{"formula": "InP(110) grown on MgPdF6(01-12)", "xc": "ML-r²SCAN+rVV10 with HSE06 band edges", "valence offset (film less substrate) [eV]": 3.11}
{"formula": "SiO2(101) (P4_12_12) grown on K2S3(110)", "xc": "ML-r²SCAN+rVV10 with HSE06 band edges", "valence offset (film less substrate) [eV]": -4.02}
{"formula": "R-3c Ga2O3(01-12) on P-3m1 CaMg2Sb2(0001)", "xc": "ML-r²SCAN+rVV10 with HSE06 band edges", "valence offset (film less substrate) [eV]": -3.88}
{"formula": "Bi2Se3(0001) grown on LaOS(110)", "xc": "ML-r²SCAN+rVV10 with HSE06 band edges", "valence offset (film less substrate) [eV]": -1.00}
{"formula": "Fm-3m SrF2(110) on F-43m ScAuSn(110)", "xc": "ML-r²SCAN+rVV10 with HSE06 band edges", "valence offset (film less substrate) [eV]": -6.86}
{"formula": "KSnAs(10-10) grown on Ba2CaWO6(001)", "xc": "ML-r²SCAN+rVV10 with HSE06 band edges", "valence offset (film less substrate) [eV]": 3.81}
{"formula": "Ge2ON2(110) grown on Sc2S3(001)", "xc": "ML-r²SCAN+rVV10 with HSE06 band edges", "valence offset (film less substrate) [eV]": -1.19}
{"formula": "LaTaO4(001) grown on ThS2(100)", "xc": "ML-r²SCAN+rVV10 with HSE06 band edges", "valence offset (film less substrate) [eV]": -1.68}